- Ba2Cu6AuP (No. 12): ML-r²SCAN formation energy from the elements -0.29 eV atom⁻¹